Machine-learning estimates for real and hypothetical materials (not calculations):

ML-HSE06 run on C8H18Cd2Cl4N2O6 (P21/c, monoclinic), O_{i} center (remark: further charges may be stable) finished: (0/+1) donor level above the valence band = 0.9 eV